Estimates for ideal, clean interfaces

Pm-3m Ni3Si(111) on P-3m1 HfSe2(0001)
functional: ML-r²SCAN+rVV10
remark: this method failed a lab check: work of separation
work of separation: 0.87 J/m²

P63/mmc Re(0001) on Pm-3n V3Si(100)
functional: ML-r²SCAN+rVV10
work of separation: 5.42 J/m²

KAgO(101) (I4/mmm) on top of MoTe2(0001) (P63/mmc)
functional: ML-r²SCAN+rVV10
work of separation: 0.24 J/m²

Re(0001) on ZrSiO4(100) (zircon structure)
functional: ML-r²SCAN+rVV10
remark: this method failed a lab check: a work of adhesion's change between two substrates
work of separation: 1.03 J/m²